Properties predicted by machine learning:

We ran ML-r²SCAN+rVV10 on monoclinic ErK₃Cl₆ (P2₁/c) and found that its distance to the next conduction band is 0.01 eV.
We ran ML-r2SCAN meta-GGA on monoclinic Ga₃Fe₄Sb (Pm) and found that its daylight through a 10 nm film is 23.4 %.
We ran ML-r2SCAN meta-GGA on LiZn2AlS4 (I-4) and found that its estimated gap slope with log volume is -4.69 eV.
We ran ML-r2SCAN meta-GGA on tetragonal Ni₅Ta₄Hf (P4/mmm) and found that its spin polarisation at Fermi level is 2 %.